compound	symmetry	theory	remark	maximum zone-center phonon frequency (no LO-TO splitting) [cm-1]
Y21Mg32Ag12Ru2	I4/mmm	ML-DFT-r2SCAN	without LO-TO splitting	273
Ra<sub>3</sub>Sr<sub>6</sub>Ag<sub>5</sub>Te<sub>3</sub>F<sub>17</sub>	P4/nmm, no. 129	ML-r2SCAN+rVV10	without LO-TO splitting	385